the Y2Ti3Nb2Mo3C10(301) surface (space group P2/m, no. 10) was studied in ML-DFT (r2SCAN), where its *H2O adsorption energy ΔE from r2SCAN equals -0.80 eV.